Formula & Space group & Case & Functional & Remark & Result \\
\hline
kurgantaite SrCaB$_5$O$_9$Cl·H$_2$O & - & - & ML-hybrid DFT (HSE06) & - & predicted band-gap energy 7.0 eV \\
RhIn on Ge(111) & - & - & ML-DFT (r2SCAN) & - & interfacial energy 0.5 J m⁻² \\
KCr2Ag2PO5F7 & P-1 & (1-11) surface & ML-DFT (r2SCAN) & - & surface energy 0.4 J m⁻² \\
I41/amd Sn(101) on R-3m LiCoO2(10-14) & - & - & ML-r²SCAN+rVV10 with HSE06 band edges & this method failed a lab check & n-type SBH 1.8 eV \\